Surrogate-model predictions

{"formula": "monoclinic HfO2", "sg": "P21/c", "case": "Hf_O substitution next to Ti on the Hf site", "xc": "estimated HSE06", "energy released by the reaction Hf_O(+4) + Ti_Hf(0) → Hf_O–Ti_Hf(+4) [eV]": 1.45}
{"formula": "4H-SiC", "case": "Au in place of one Si atom paired with Mg on the Si site", "xc": "surrogate HSE06", "complex binding energy, Au_Si(-1) + Mg_Si(-1) → Au_Si–Mg_Si(-2) [eV]": 0.19}